These calculated values have been blurred a little, so none is exact.

For the (2-/3-) defect level below the bottom of the conduction band for the complex formed by an Al atom occupying a Si lattice site and a Mg atom occupying a Si lattice site in β-N<sub>4</sub>Si<sub>3</sub> (P6<sub>3</sub>/m, no. 176), the approximate hybrid DFT (HSE06) value is about 3.02 eV.
We consider the complex formed by an Y atom occupying a Ge lattice site and an O-site vacancy in α-quartz GeO<sub>2</sub> (P3<sub>1</sub>21, no. 152) (remark: a lower state of Y_Ge–v_O(+2) may be missing), for which the approximate hybrid DFT (HSE06) (2+/+) defect level below the bottom of the conduction band is 4.81 eV.
We report the approximate hybrid DFT (HSE06) (0/-) defect level below the bottom of the conduction band for the complex formed by a Na atom occupying a Mg lattice site and a Mg-site vacancy in MgO (Fm-3m, no. 225) as 5.78 eV.
We consider the complex formed by a La atom occupying a Hf lattice site and interstitial H in baddeleyite-type HfO<sub>2</sub>, for which the approximate hybrid DFT (HSE06) (+/0) defect level below the bottom of the conduction band is about 4.80 eV.
Within approximate hybrid DFT (HSE06), the (3+/2+) defect level below the bottom of the conduction band for the complex formed by a C atom occupying an O lattice site and a Mg atom occupying an Al lattice site in corundum (Al<sub>2</sub>O<sub>3</sub>) (remark: the host may rearrange around C_O–Mg_Al(+3)) comes to about 6.63 eV.
This section concerns the complex formed by interstitial H and the O self-interstitial in alpha-quartz O<sub>2</sub>Si (P3<sub>2</sub>21, no. 154), whose (+/0) defect level below the bottom of the conduction band in approximate hybrid DFT (HSE06) is 6.1 eV.
For the complex formed by a N atom occupying an O lattice site and Si on the Hf site in HfO<sub>4</sub>Si (I4<sub>1</sub>/amd, no. 141) (remark: N_O–Si_Hf(+5) may not be converged; N_O–Si_Hf(+4) may not be converged), the (5+/4+) defect level below the bottom of the conduction band expected from approximate hybrid DFT (HSE06) is 7.00 eV.
The (0/-) defect level below the bottom of the conduction band that approximate hybrid DFT (HSE06) assigns to the complex formed by a Mg atom occupying an Al lattice site and a Zr atom occupying an Al lattice site in 2H-AlN is 0.47 eV.
The approximate hybrid DFT (HSE06) value of the (2+/+) defect level below the bottom of the conduction band for the complex formed by a C atom occupying a Ga lattice site and a Sc atom occupying a Ga lattice site in wurtzite GaN is 3.42 eV.
The value we adopt for the approximate hybrid DFT (HSE06) (2+/+) defect level below the bottom of the conduction band of the complex formed by a F atom occupying a S lattice site and a F atom occupying a S lattice site in 2H-MoS<sub>2</sub> (P6<sub>3</sub>/mmc, no. 194) (remark: F_S–F_S(+2) has its parts in two layers) is about 0.3 eV.
For reference, the approximate hybrid DFT (HSE06) (5-/6-) defect level below the bottom of the conduction band for Mg on Hf's site next to W on Hf's site in HfZrO4 (Pc, an ordered alloy) (remark: some electrons of Mg_Hf–W_Hf(-5) may be the host's own; Mg_Hf–W_Hf(-5) may not be converged; some electrons of Mg_Hf–W_Hf(-6) may be the host's own; Mg_Hf–W_Hf(-6) may not be converged) is about -0.35 eV.
